Surrogate-model predictions for real and hypothetical materials

[ML-r2SCAN+U] K2Ca3Mn4F21 in No. 14: predicted slope of the minimum direct gap vs. ln(V/V_0) = 0.73 eV
[ML-DFT (r2SCAN)] Pr2SiO4S in Pbcm (remark: 4f levels left out): predicted slope of the minimum direct gap vs. ln(V/V_0) = -1.40 eV
[ML-r2SCAN+rVV10] CdF5 in No. 15: predicted slope of the minimum direct gap vs. ln(V/V_0) = 0.79 eV
[ML-r2SCAN+U] MnTi5(PO4)6 in No. 1: predicted slope of the minimum direct gap vs. ln(V/V_0) = 0.57 eV
[ML-DFT (r2SCAN)] Ga3FeMo6O24 in No. 19: predicted slope of the minimum direct gap vs. ln(V/V_0) = -0.54 eV
[ML-DFT (r2SCAN)] CuSeO4 (copper selenate) in No. 62: predicted slope of the minimum direct gap vs. ln(V/V_0) = 1.36 eV
[ML-r2SCAN+rVV10] Sc3AsSe6 in No. 12: predicted slope of the minimum direct gap vs. ln(V/V_0) = 1.14 eV
[ML-r2SCAN+U+rVV10] CoCr2O8 in No. 147: predicted slope of the minimum direct gap vs. ln(V/V_0) = 0.87 eV
[ML-DFT (r2SCAN)] BaLa4Si3O13 in No. 173: predicted slope of the minimum direct gap vs. ln(V/V_0) = -4.71 eV
[ML-DFT (r2SCAN)] Pa4ON6 in No. 58: predicted slope of the minimum direct gap vs. ln(V/V_0) = 0.94 eV
[ML-DFT (r2SCAN)] CsAlF4 (cesium tetrafluoroaluminate) in No. 127: predicted slope of the minimum direct gap vs. ln(V/V_0) = -6.46 eV
[ML-DFT (r2SCAN)] K5Na3Ta5Nb3O24 in No. 1: predicted slope of the minimum direct gap vs. ln(V/V_0) = -1.64 eV